Surrogate-model predictions

[ML-predicted r2SCAN+rVV10] fcc Rh(100) on tetragonal TiSb2(101): work of separation = 4.1 J/m²
[ML-predicted r2SCAN+rVV10] hexagonal Re(10-10) on cubic CsF(100) (remark: this method failed a lab check: work of separation): work of separation = 0.5 J/m²